Estimates, from a fitted model

# ML-estimated C44 [GPa]
Ru0.82Co3.18 123
N1 Nb1 V1 135
As1 Cl1 Mn1 24.1
NbSnPd2 71
Ta0.58W0.42 86
La0.97Mg0.03C0.94 24.6
Tc1 V2 72
Eu1 Na1 Se2 15.3
Al0.8Co6.32W0.44Cr0.44 146
hexagonal Ti0.3048Nb0.4572B2 (No. 191) 229
N0.7Fe0.3 75
Br9 Ni1 Pb2 Rb3 5.5
Fe1 Si5 Tb1 82
Ni0.26Pt0.74 108
Cl2 Cu3 O2 13.7
As8 Fe11 55
AgBr0.05Cl0.95 6.3
Ti0.8Mo0.2 34.0
PbZn0.53Nb0.47O3 56
Yb0.1015Ti0.9135Se2 14.3
Zr0.39Rh0.61 52
K1 O2 Tm1 43.0
Rb3PbCl7 6.6
Cd5 Cl25 Na12 Rb3 9.3
tetragonal Ni2Mn1.8Sb0.2 (No. 123) 98
Ge2 Ti3 90
Sr0.85Eu0.15 10.0
cubic Mn1 Ti1 (No. 221) 73
Nb0.7Hf0.3 19.7
Fe0.62Ni0.38 97
Sr3Sn 16.8
Fe4 Pd3 Pt1 99